Surrogate-model predictions for real and hypothetical materials (not calculations)

Q: What does ML-r2SCAN give for MnSi<sub>2</sub>TcSn<sub>4</sub> (#123)?
A: The shear modulus is 53 GPa.

Task: estimate the ML-r²SCAN+rVV10, quasi-harmonic to first order result for CdGeAs<sub>2</sub> (#122).
Answer: mean linear thermal expansion at 300 K by r2SCAN 6.0 10⁻⁶/K